Machine-learning estimates, not calculations

## Ibam V6Si5(110) on P63/mmc Tc(10-10)
estimated r²SCAN+rVV10 results
work of interfacial separation: 4.85 J/m^2

## FeF2(001) with a SnO2(100) overlayer
estimated r²SCAN+rVV10 results
work of interfacial separation: 1.26 J/m^2

## C2/m Ga2O3(100) on R-3m CaUO4(01-12)
estimated r²SCAN+rVV10 results
work of interfacial separation: 0.8 J/m^2

## TbMg(100) with a TbHg(110) overlayer
estimated r²SCAN+rVV10 results
work of interfacial separation: 2.1 J/m^2

## Co2FeAl(111) with a ScPt(111) overlayer
estimated r²SCAN+rVV10 results
work of interfacial separation: 3.5 J/m^2

## Pm-3m TiIr3(100) on R-3m Sb2Te3(0001)
estimated r²SCAN+rVV10 results
remark: this method failed a lab check: work of separation
work of interfacial separation: 2.13 J/m^2

## LaPt2(110) with a V3Si(100) overlayer
estimated r²SCAN+rVV10 results
work of interfacial separation: 3.16 J/m^2

## Si(100) with a Sr2Nb5O9(001) overlayer
estimated r²SCAN+rVV10 results
remark: this method failed a lab check: work of separation
work of interfacial separation: 1.3 J/m^2

## MgAl2O4(111) with a Zr(0001) overlayer
estimated r²SCAN+rVV10 results
remark: this method failed a lab check: work of separation
work of interfacial separation: 2.84 J/m^2

## MgCu2(110) with a Fe3Al(100) overlayer
estimated r²SCAN+rVV10 results
work of interfacial separation: 3.26 J/m^2

## Fm-3m Co(110) on P63/mmc Ta4AlC3(0001)
estimated r²SCAN+rVV10 results
work of interfacial separation: 4.67 J/m^2

## polar orthorhombic ZrO2(210) with a V2AlC(0001) overlayer
estimated r²SCAN+rVV10 results
remark: this method failed a lab check: work of separation
work of interfacial separation: 2.1 J/m^2

## Zr2Ni(101) with a Pt2Si(101) overlayer
estimated r²SCAN+rVV10 results
work of interfacial separation: 3.72 J/m^2

## TiRu(100) with a V6Si5(110) overlayer
estimated r²SCAN+rVV10 results
work of interfacial separation: 4.78 J/m^2

## ScGe(001) with a Sb2Te(0001) overlayer
estimated r²SCAN+rVV10 results
work of interfacial separation: 0.84 J/m^2

## TaGe2(10-11) with a Cr2AlC(0001) overlayer
estimated r²SCAN+rVV10 results
work of interfacial separation: 4.03 J/m^2

## KZnF3(110) with a rhombohedral MoS2(0001) overlayer
estimated r²SCAN+rVV10 results
work of interfacial separation: 0.25 J/m^2

## Ru(0001)/LaScO3(001) (orthorhombic perovskite type)
estimated r²SCAN+rVV10 results
remark: this method failed a lab check: a work of adhesion's change between two substrates
work of separation (WoS): 1.76 J/m^2

## Bi2Te2S(0001) with a Cu2SnTe3(010) overlayer
estimated r²SCAN+rVV10 results
remark: this method failed a lab check: work of separation
work of interfacial separation: 0.22 J/m^2

## P21/m Nb2Se3(10-1) on Fm-3m NbN(100)
estimated r²SCAN+rVV10 results
work of interfacial separation: 1.17 J/m^2

## Ir(111)/Sn-terminated SrSnO3(010) (orthorhombic perovskite type)
estimated r²SCAN+rVV10 results
remark: this method failed a lab check: a work of adhesion's change between two substrates
work of separation (WoS): 2.13 J/m^2

## Fe(111) with an ErMg(111) overlayer
estimated r²SCAN+rVV10 results
work of interfacial separation: 3.24 J/m^2

## Fm-3m YP(100) on P4132 Ta3Al2C(110)
estimated r²SCAN+rVV10 results
work of interfacial separation: 2.12 J/m^2

## ZrGe(001) with a MnPt(110) overlayer
estimated r²SCAN+rVV10 results
work of interfacial separation: 3.28 J/m^2